monoclinic K4OsO4 in No. 12
functional: ML-r2SCAN
G: 16.3 GPa

MgSiN2 in I-42d, Si on N's site
functional: ML-r²SCAN with HSE06 band edges
remark: further charges may be stable
acceptor ionization energy (1-/0): 3.19 eV

interface between ZnMo and amorphous ZrO2, with 7 interfacial O atoms per nm²
functional: ML-r2SCAN
remark: a learned potential made the glass
W_sep (unrelaxed): 2.83 J/m^2

monoclinic Hf3GeTe8 in No. 6, native Ge interstitial, at the allowed chemical potentials that minimize its formation energy
functional: ML-r²SCAN with HSE06 band edges
remark: further charges may be stable
defect formation energy at mid-gap: 1.27 eV

cubic Ni2FeGe in No. 225, neutral Ni monovacancy, nickel-rich environment
functional: ML-r2SCAN
defect formation enthalpy ΔHf: 0.19 eV

triclinic K3NaBi4Se8 in No. 2
functional: ML-r2SCAN
G: 19.2 GPa

Ge2Se5 in I4/m
functional: ML-r²SCAN+rVV10
average linear thermal expansivity at room temperature: 15.9 ppm/K

orthorhombic Ba8H12C13Se4O22 in No. 31
functional: ML-r2SCAN
estimated bandgap: 3.09 eV

monoclinic Sr2Mg2Co3 in No. 12
functional: ML-r2SCAN
formation enthalpy: 0.13 eV atom⁻¹

CuZn(110) on Li2O(111) (antifluorite structure)
functional: ML-r²SCAN+rVV10
remark: this method failed a lab check
reversible work per unit area to separate the interface into two free surfaces: 0.53 J/m^2

K4BaU3Al6O21 in P-1
functional: ML-r2SCAN
G: 29.4 GPa

monoclinic Rb3La2YO6 in No. 12
functional: ML-HSE06, on the structure from r²SCAN+U
ε_inf: 3.37

InSe monolayer on a Pt(111) electrode
functional: ML-r²SCAN+rVV10
Wad (unrelaxed): 0.88 J/m^2

orthorhombic Fr2NaCaCl5 in No. 63
functional: ML-r²SCAN+rVV10
effective mass of holes: 4.3 m0

non-crystalline SiCNH (atomic ratio Si:C:N:H = 45:26:20:9, ρ = 2.191 g/cm³)
functional: ML-r²SCAN+rVV10
remark: a learned potential made the glass
Young's modulus of elasticity: 145 GPa

orthorhombic Ag2V3Si3 in No. 71
functional: ML-r2SCAN
estimated bandgap: 0.00 eV